These calculated values have been blurred a little, so none is exact

Ga2O3 (C2/m), Pt in interstitial configuration with charge 0, β-phase | approximate r2SCAN | diffusion barrier (along [0 1 0]): 0.62 eV
La2O3 (P-3m1), interstitially diffusing As, q = +3, hexagonal | approximate r2SCAN (remark: The lowest form's or the saddle's largest moves, in the smaller cell and then in HSE06, add up to over 0.8 Å, so HSE06's value is less sure) | migration energy (within the (0 0 1) plane): 1.93 eV
Ge (Fd-3m), Bi_Ge–V_Ge complex in the -2 charge state, diamond-cubic, unpaired electrons: 1 | approximate HSE06 (remark: At the lowest form or the saddle a carrier is only weakly bound, and spreads over much of the supercell; The program warned of excitonic_instability at the lowest form or on the highest hop, so an electronic state may not be the lowest) | energy barrier for diffusion (excluding formation) (in all three dimensions): 1.04 eV
ZrSiO4 (I41/amd), +3 state of Sb in interstitial configuration, zircon-type | approximate HSE06 | energy barrier for diffusion (excluding formation) (along [0 0 1]): 2.16 eV
TiSi2 (Fddd), Mn_Ti–V_Ti pair, C54 | approximate r2SCAN | migration enthalpy (along [0 1 1]): 4.13 eV
wurtzite AlN, Br(i) with charge +1 | approximate r2SCAN (remark: In r2SCAN another form that isn't compact lies up to 0.2 eV below the one that the barrier counts from) | long-range migration barrier (in all three dimensions): 1.52 eV
MgO (Fm-3m), N hopping via vacancies, rock-salt, on O's site, paired with a vacancy of O, charge -1 | approximate HSE06 | migration enthalpy (in all three dimensions): 5.04 eV